amorphous La84Al8Si8 oxide
functional: ML-r²SCAN with HSE06's shift
remark: a learned potential made the glass; this method failed a lab check
predicted Tauc gap: 5.14 eV

amorphous Mg68Zr32 oxide
functional: ML-r²SCAN with HSE06's shift
remark: a learned potential made the glass; this method failed a lab check
predicted Tauc gap: 5.23 eV

melt-quenched amorphous Te0.61Se0.33As0.06
functional: ML-r²SCAN with HSE06's shift
remark: a learned potential made the glass; this method failed a lab check
predicted Tauc gap: 0.64 eV

amorphous Si59Li27B14 oxynitride with 18% N
functional: ML-r²SCAN with HSE06's shift
remark: a learned potential made the glass; this method failed a lab check
predicted Tauc gap: 5.99 eV

amorphous N59Si34K7 oxide
functional: ML-r²SCAN with HSE06's shift
remark: a learned potential made the glass; this method failed a lab check
predicted Tauc gap: 4.66 eV

amorphous Al91Sc9 oxide
functional: ML-r²SCAN with HSE06's shift
remark: a learned potential made the glass; this method failed a lab check
predicted Tauc gap: 5.90 eV

amorphous Fe oxynitride with 28% N
functional: ML-r²SCAN with HSE06's shift
remark: a learned potential made the glass; this method failed a lab check
predicted Tauc gap: 3.14 eV

amorphous Nb64Ge18W18 oxide
functional: ML-r²SCAN with HSE06's shift
remark: a learned potential made the glass; this method failed a lab check
predicted Tauc gap: 4.14 eV

melt-quenched amorphous silicon boron aluminum oxynitride (Si0.38B0.37Al0.25O0.917N0.516)
functional: ML-r²SCAN with HSE06's shift
remark: a learned potential made the glass; this method failed a lab check
predicted Tauc gap: 5.37 eV

melt-quenched amorphous Hf0.77Ti0.17Nb0.06Ox
functional: ML-r²SCAN with HSE06's shift
remark: a learned potential made the glass; this method failed a lab check
predicted Tauc gap: 4.29 eV

melt-quenched amorphous Na0.96W0.04Ox
functional: ML-r²SCAN with HSE06's shift
remark: a learned potential made the glass; this method failed a lab check
predicted Tauc gap: 3.06 eV

melt-quenched amorphous S0.69Se0.31
functional: ML-r²SCAN with HSE06's shift
remark: a learned potential made the glass; this method failed a lab check
predicted Tauc gap: 2.08 eV

amorphous Nb81B11Ta8 oxide
functional: ML-r²SCAN with HSE06's shift
remark: a learned potential made the glass; this method failed a lab check
predicted Tauc gap: 4.18 eV

melt-quenched amorphous Hf0.56Zr0.22Y0.12Al0.1Ox
functional: ML-r²SCAN with HSE06's shift
remark: a learned potential made the glass; this method failed a lab check
predicted Tauc gap: 5.36 eV

melt-quenched amorphous Te0.53S0.44Ag0.03
functional: ML-r²SCAN with HSE06's shift
remark: a learned potential made the glass; this method failed a lab check
predicted Tauc gap: 0.62 eV

melt-quenched amorphous Sr0.37Si0.32Ga0.16Al0.15Ox
functional: ML-r²SCAN with HSE06's shift
remark: a learned potential made the glass; this method failed a lab check
predicted Tauc gap: 5.21 eV

melt-quenched amorphous Ta0.74Ba0.18P0.08Ox
functional: ML-r²SCAN with HSE06's shift
remark: a learned potential made the glass; this method failed a lab check
predicted Tauc gap: 4.79 eV

amorphous Si66P22Ti12 oxide
functional: ML-r²SCAN with HSE06's shift
remark: a learned potential made the glass; this method failed a lab check
predicted Tauc gap: 4.72 eV

melt-quenched amorphous Hf0.47La0.26B0.17P0.1Ox
functional: ML-r²SCAN with HSE06's shift
remark: a learned potential made the glass; this method failed a lab check
predicted Tauc gap: 5.80 eV

melt-quenched amorphous Te0.65W0.26S0.09
functional: ML-r²SCAN with HSE06's shift
remark: a learned potential made the glass; this method failed a lab check
predicted Tauc gap: 1.15 eV

melt-quenched amorphous silicon lutetium niobium oxynitride (Si0.69Lu0.23Nb0.08O1.15N0.517)
functional: ML-r²SCAN with HSE06's shift
remark: a learned potential made the glass; this method failed a lab check
predicted Tauc gap: 3.87 eV

amorphous Ge13Sn18Te52S17
functional: ML-r²SCAN with HSE06's shift
remark: a learned potential made the glass; this method failed a lab check
predicted Tauc gap: 0.48 eV

melt-quenched amorphous Se0.43Ge0.37Si0.2
functional: ML-r²SCAN with HSE06's shift
remark: a learned potential made the glass; this method failed a lab check
predicted Tauc gap: 0.99 eV

melt-quenched amorphous Ta0.7Sr0.26Hf0.04Ox
functional: ML-r²SCAN with HSE06's shift
remark: a learned potential made the glass; this method failed a lab check
predicted Tauc gap: 4.86 eV